Estimates, from a fitted model

Columns: ML-estimated relative permittivity; ML-estimated band gap [eV]; ML-estimated formation enthalpy [eV/atom]; ML-estimated volume modulus [GPa]
Lu0.95Ni0.05N 35.0 1.7 -1.92 193
RbCl0.03Br0.97 4.74 7.1 -2.04 14.3
AgH4KO7Si2 6.0 4.2 -1.92 38.5
HoO3Y 17.1 5.8 -3.92 153
BaCr2SnTe2Se11 19.1 0.9 -0.57 30.0
PbSi0.2Ti0.8O3 [P4mm, No. 99] 132 3.8 -2.48 77
Na3LaC3O9 8.3 6.2 -2.22 58
Dy2Ga3As5 19.7 0.76 -0.83 78